# Estimates from a network trained on simulations for possibly hypothetical materials (not first-principles results)

ML-DFT-r2SCAN run on AlW in contact with a-SiO2 (remark: a learned potential made the glass; this method failed a lab check) finished: WF_eff = 3.98 eV
ML-DFT-r2SCAN run on gallium in contact with a-HfSiO4, with 7 interfacial O atoms per nm² (remark: a learned potential made the glass; this method failed a lab check) finished: WF_eff = 4.75 eV
ML-DFT-r2SCAN run on crystalline Mo3NbC4 on amorphous Al2O3 (remark: a learned potential made the glass; this method failed a lab check) finished: WF_eff = 4.18 eV
ML-DFT-r2SCAN run on crystalline Au3Ta in contact with a-HfSiO4 (remark: a learned potential made the glass; this method failed a lab check) finished: WF_eff = 4.71 eV